## Ir4Al5 (Pma2)
ML-DFT-r2SCAN results
elastic stiffness constant C12: 141 GPa

## Nb2N (P-3m1)
ML-DFT-r2SCAN results
elastic stiffness constant C12: 172 GPa

## TiZrSe4 (C2/m)
ML-r2SCAN+rVV10 results
elastic stiffness constant C12: 11 GPa

## Tl4Ga3BF16 (C2)
ML-DFT-r2SCAN results
elastic stiffness constant C12: 22 GPa

## Sr2GaBiSb (Pmmn)
ML-r2SCAN+rVV10 results
elastic stiffness constant C12: 24 GPa

## C18H20Mg2N10O12 (P-3)
ML-r2SCAN+rVV10 results
elastic stiffness constant C12: 21 GPa

## Sc2ZrCrO8 (Cmmm)
ML-DFT-r2SCAN results
elastic stiffness constant C12: 34 GPa

## Zn6Cu8Ge3 (C2/m)
ML-DFT-r2SCAN results
elastic stiffness constant C12: 89 GPa

## CaRhGa2 (Cmmm)
ML-DFT-r2SCAN results
elastic stiffness constant C12: 59 GPa

## Ca2FeAlO6 (P21/c)
ML-r2SCAN+U results
elastic stiffness constant C12: 122 GPa

## Ge24H24SiN6O4 (P-1)
ML-r2SCAN+rVV10 results
elastic stiffness constant C12: 10 GPa

## Ba2Ni3AlGe4 (P-4m2)
ML-DFT-r2SCAN results
elastic stiffness constant C12: 35 GPa

## Ca4EuO(GaO3)3 (Cm)
ML-DFT-r2SCAN results
elastic stiffness constant C12: 87 GPa

## Ca2Pd4Ge3Sb (P-4m2)
ML-DFT-r2SCAN results
elastic stiffness constant C12: 65 GPa

## Sn2Au8Se3S3 (I4/mmm)
ML-DFT-r2SCAN results
elastic stiffness constant C12: 49 GPa

## Cu3Sb2PbSe2F2 (P1)
ML-DFT-r2SCAN results
elastic stiffness constant C12: 34 GPa